Estimates, from a fitted model

Columns: ML-estimated formation enthalpy [eV/atom]; ML-estimated atomic volume [Å³]; ML-estimated modulus of compression [GPa]
IrO4S, -1.12 12.41 64
Ce2FN3S, -2.07 15.75 101
AgCaO4P, -2.48 12.89 86
Ta0.92Cr0.08C0.996, -0.68 10.93 340
Ga3Pt, -0.47 16.81 116
Au5Ge, 0.03 16.98 131
Ca3Hg2, -0.48 30.5 33.7
ClOSc, -3.34 17.89 42.5
ORh, -0.70 10.85 232
HfSb, -0.73 23.3 103
B3Fe8Ru2Sc2, -0.32 11.70 199
Mo5Ru2, 0.03 15.05 285
CaAu6, -0.29 18.83 123
Ti0.9Ni0.1C0.97, -0.89 10.18 246
BrO4Pr3, -3.56 18.24 85
Sm5Gd3O12, -3.78 15.26 137